Estimates for ideal, clean interfaces

ML-r²SCAN+rVV10 run on V₈N(100)/CoGa₃(001) junction finished: work per unit area to separate the interface into two free surfaces = 3.94 J m-2
ML-r²SCAN+rVV10 run on MgAu(111)/YB₆(110) junction finished: work per unit area to separate the interface into two free surfaces = 2.31 J m-2
ML-r²SCAN+rVV10 run on Al₅C₃N(0001)/Sb₂Te₃(0001) junction finished: work per unit area to separate the interface into two free surfaces = 0.37 J m-2
ML-r²SCAN+rVV10 run on PtCoO₂(0001)/BaSiN₂(010) junction (remark: this method failed a lab check: work of separation) finished: work per unit area to separate the interface into two free surfaces = 2.1 J m-2
ML-r²SCAN+rVV10 run on P-31m BaSb2O6(10-11) on P63mc MgTe(11-20) finished: work per unit area to separate the interface into two free surfaces = 0.77 J m-2
ML-r²SCAN+rVV10 run on TiSi₂(001) [Cmcm]/Ta₄N₅(001) junction finished: work per unit area to separate the interface into two free surfaces = 2.05 J m-2
ML-r²SCAN+rVV10 run on Cu₃Ge(001)/AlB2-type YSi₂(101̄1) junction finished: work per unit area to separate the interface into two free surfaces = 2.06 J m-2
ML-r²SCAN+rVV10 run on Fm-3m YH2(111) on R-3m Pt2Te3(0001) finished: work per unit area to separate the interface into two free surfaces = 0.94 J m-2
ML-r²SCAN+rVV10 run on Tl(0001) on TaB(101) (CrB structure) (remark: this method has passed no lab check, and failed one on pairs that react) finished: reversible work per unit area to separate the interface into two free surfaces = 1.76 J m-2
ML-r²SCAN+rVV10 run on P63/mmc TaS2(0001) on Pnma LaLuO3(001) (remark: this method failed a lab check: work of separation) finished: work per unit area to separate the interface into two free surfaces = 0.82 J m-2
ML-r²SCAN+rVV10 run on Ir(111)/N-terminated Ta₂N(1̄21̄1) (ε-Fe2N structure) (remark: this method has passed no lab check, and failed one on pairs that react) finished: reversible work per unit area to separate the interface into two free surfaces = 4.37 J m-2
ML-r²SCAN+rVV10 run on Ti₃Al(0001)/CaPdF₆(011̄2) junction (remark: this method failed a lab check: work of separation) finished: work per unit area to separate the interface into two free surfaces = 6.53 J m-2
ML-r²SCAN+rVV10 run on hexagonal Si₃N₄(101̄0)/BaAgP(0001) junction finished: work per unit area to separate the interface into two free surfaces = 1.4 J m-2
ML-r²SCAN+rVV10 run on Fm-3m ScAs(100) on Pnma Sb2S3(100) (remark: this method failed a lab check: work of separation) finished: work per unit area to separate the interface into two free surfaces = 0.52 J m-2
ML-r²SCAN+rVV10 run on Ba₂ZnAs₂(010)/Ca₃PN(100) junction finished: work per unit area to separate the interface into two free surfaces = 0.75 J m-2
ML-r²SCAN+rVV10 run on P63/mmc Zr(0001) on Pm-3m CsPbBr3(110) (remark: this method failed a lab check: work of separation) finished: work per unit area to separate the interface into two free surfaces = 1.44 J m-2